crystal, space group, method, F_vib(50 K) [meV per atom]
CaNi4O8, R-3m, ML-r2SCAN+U, 79.6
NaSmUO₅, "P1̄, #2", ML-r2SCAN meta-GGA, 55.3
CrN2, P-6m2, ML-r2SCAN meta-GGA, 112.1
BaNiMn2O8, R-3, ML-r2SCAN+U, 72.9
Ba₅Ga₇Se₁₀S₆, "Cccm, #66", ML-r2SCAN+rVV10, 28.5
YPdIn, P-62m, ML-r2SCAN meta-GGA, 20.2
HgC₄Se₂F₄Br₂, "Imma, #74", ML-r2SCAN+rVV10, 71.9
Fr2Cd2O3, P21/c, ML-r2SCAN meta-GGA, 31.6
Ga2AlAsS3, Cm, ML-r2SCAN+rVV10, 43.4
CsSn2Br5, P21/m, ML-r2SCAN+rVV10, 12.4
Sr3Al2Ge2, Immm, ML-r2SCAN meta-GGA, 27.2
Li2MnF6, P4/nmm, ML-r2SCAN+U, 62.5
YFe₄₂Ir₃Ru₈, "P4̄m2, #115", ML-r2SCAN meta-GGA, 36.0
Ba₃RaGe₄S₈, "Pm, #6", ML-r2SCAN meta-GGA, 28.4
BaS2, P6/mmm, ML-r2SCAN meta-GGA, 28.6
ZnSO₃, "P2₁/m, #11", ML-r2SCAN meta-GGA, 77.0
Ni₃MnFe₈O₁₆, "C2/c, #15", ML-r2SCAN+U, 65.8
PbTe₂, "Pa3̄, #205", ML-r2SCAN+rVV10, 10.4
Sr₂GaLuO₅, "Ima2, #46", ML-r2SCAN meta-GGA, 53.6
Na3Sr3PtF13, C2/c, ML-r2SCAN meta-GGA, 45.0
Y₃Gd₅O₁₂, "I2₁2₁2₁, #24", ML-r2SCAN meta-GGA, 55.3
Ba(BF₄)F, "P4/n, #85", ML-r2SCAN meta-GGA, 69.6
AgFeSeO₄, "Imma, #74", ML-r2SCAN+U, 58.1
Mn, "Ia3̄, #206", ML-r2SCAN meta-GGA, 32.6